* Sr2CuHgS2Se2 (space group P3m1): ML-DFT-r2SCAN phonon free energy F$_{ph}$(50 K) 24.0 meV per atom
* SrPd5Ge2 (space group Immm): ML-DFT-r2SCAN density 8.81 g/cc
* Ag8Mn2Sb (space group Imm2): ML-DFT-r2SCAN spectral width of the indefinite-permittivity range 0.000 eV
* Li3CuMgCdAl4Se2S8 (space group P1): ML-DD-r²SCANH with spin-orbit coupling energy by which the lowest direct gap exceeds the band gap with the DD-r2SCANH functional 0.006 eV
* ScZn$_{5}$CuTe$_{6}$S (space group R3, no. 146): ML-r²SCAN+rVV10 shifted to the HSE06 gap refractive index at 589 nm 3.17
* GaV3O9 (space group C2/c), Hf on V's site: ML-r²SCAN, against HSE06's band edges trap depth of the deepest defect level, relative to the nearest band edge 1.59 eV
* Ti$_{4}$Fe$_{3}$Al (space group P4/mmm, no. 123): ML-DFT-r2SCAN elastic modulus 183 GPa
* Ca$_{2}$Pt$_{4}$GaAl$_{3}$ (space group P$\bar{4}$m2, no. 115): ML-DFT-r2SCAN reflectance at a wavelength of 650 nm 70.1 %
* MgZn2O3 (space group Imm2), (010) surface, from the bulk band edges: ML-DFT-r2SCAN conduction band minimum below the vacuum level 4.29 eV
* SnTiO$_{4}$ (space group P1, no. 1): ML-DFT-r2SCAN highest polar LO phonon frequency 818 cm⁻¹
* Ca$_{3}$Rh$_{2}$Pd$_{2}$Sb$_{4}$ (space group P$\bar{3}$m1, no. 164): ML-DFT-r2SCAN C$_{33}$ 85 GPa
* CsKB$_{2}$Br$_{8}$ (space group P$\bar{3}$, no. 147): ML-DFT-HSE06 predicted min. direct gap (incl. SOC) 5.94 eV